The ML-estimated Debye θ associated with ZrAu2S is 222 kelvin.
In6K11Sb9 (space group P-1, No. 2) datasheet
ML-estimated Debye temperature θ_D (typ.): 161 K
The ML-estimated Debye characteristic temperature of Mn2DyGe2 takes the value 388 K.
The ML-estimated Debye characteristic temperature of Fe9Ga5Cs6P3Se15 is generally given as 210 K.
In what follows, the ML-estimated Debye temperature Θ_D of Sc3Ge3Rh is taken as 389 K.
Under ambient conditions, AgCoGe has an ML-estimated Debye temperature of 267 kelvin.
As for PtP, its ML-estimated Debye temperature is 410 K.